# Approximate values from a learned model (not simulated directly)

Task: estimate the ML-DFT (r2SCAN) result for a (001)-oriented surface of orthorhombic P1 Ta1 Zr1 (Pnma).
Answer: surface energy σ 2.30 J m⁻²

Task: estimate the ML-DFT (r2SCAN) result for AuCu3 on CdS(0001).
Answer: interface energy E_int 0.75 J m⁻²

Task: estimate the ML-hybrid DFT (HSE06) result for monoclinic H2 Na2 Ni3 O10 Ta2 (C2/m).
Answer: high-frequency relative permittivity 3.53

Task: estimate the ML-DFT (PBEsol) result for cubic Ir7 Re1 (Fm-3m).
Answer: electron-phonon resistivity at 300 K 8.4 μΩ·cm